ML estimates for real and hypothetical materials (not calculations)

Pd5Pt3 (space group I-4m2, tetragonal)
functional: ML-r²SCAN
density of states at the Fermi energy including spin-orbit interaction: 1.6 per eV per atom

La5W2O12 (space group C2/m), (101) surface
functional: ML-r2SCAN+U
tensile surface stress τ averaged over in-plane directions: 1.0 N/m

PtMo2 (space group P3m1, trigonal)
functional: ML-r²SCAN
average interband contribution to Im(ε) in the 800–2500 nm range: 63

Rb3BaSr2Sb2As (space group Amm2, orthorhombic)
functional: ML-r2SCAN+rVV10 shifted to the HSE06 gap
refractive index along the c axis at 589 nm: 3.5

RbYCr2O8 (space group P-3m1, trigonal)
functional: ML-r²SCAN
me* (∥ ab): 1.5 m0

TaNb7Pt4Se28 (space group P4/nmm)
functional: ML-r²SCAN
lowest principal unscreened plasma frequency: 0.2 eV

ScIn3O6 (space group Ia-3, cubic), T/K = 300
functional: ML-r²SCAN
median group velocity vg of the heat carriers: 3.2 km/s

La2ScAg (space group P4mm)
functional: ML-r²SCAN
ωp,min: 2.2 eV

Eu3Y3Nb2SeS8 (space group I4/mmm, tetragonal)
functional: ML-r2SCAN+rVV10
ferromagnetic stabilization energy relative to the lowest competing magnetic order: -4 meV per magnetic atom

CsLiGd2O4 (space group Cmcm, orthorhombic)
functional: ML-r²SCAN
spin-orbit-corrected cohesive energy E_coh: 5.6 eV atom⁻¹

Sb3AsO6 (space group P21/m, monoclinic), neutral vacancy on the oxygen sublattice
functional: ML-r2SCAN+rVV10
vacancy-induced change in total magnetic moment: 0.00 Bohr magnetons

NiF4 (space group C2/m), at 300 K
functional: ML-r2SCAN+U
constant-volume volumetric heat capacity ρc_v: 2.7 MJ/(m³ K)

Ta14IrAl (space group Cmmm)
functional: ML-r²SCAN
R(550 nm): 56 %

interface between Ir (111) and Mo5Si3 (101) (W5Si3 structure)
functional: ML-r2SCAN+rVV10
remark: this method failed a lab check
wetting angle θ: 50 degrees

Cr2CoSi2 (space group C2/m, monoclinic)
functional: ML-r²SCAN
P(EF): 11 %

TiSeO (space group P21/m, monoclinic)
functional: ML-r2SCAN+rVV10
dip reflectance: 26 %